Surrogate-model predictions

ML-r²SCAN+rVV10 gives ErNiSb(110) (F-43m)/InAs(110) (F-43m) a work of separation of 1.82 J/m².